Estimated by a model fitted to DFT

Within estimated r²SCAN+rVV10, P63/mmc CuS(0001) on P4/nmm Ta2Se(001) is found to have a work per unit area to separate the interface into two free surfaces of 0.63 J/m2. Within estimated r²SCAN+rVV10, orthorhombic CrB(010)/rhombohedral NaRhO<sub>2</sub>(10-14) (remark: this method failed a lab check: work of separation) is found to have a work per unit area to separate the interface into two free surfaces of 2.9 J/m2. Within estimated r²SCAN+rVV10, Imma BaAg2(011) on Fm-3m Ir(100) is found to have a work per unit area to separate the interface into two free surfaces of 2.73 J/m2. Within estimated r²SCAN+rVV10, cubic TmAu(100)/tetragonal Ba<sub>2</sub>PbO<sub>4</sub>(110) (remark: this method failed a lab check: work of separation) is found to have a work per unit area to separate the interface into two free surfaces of 3.25 J/m2.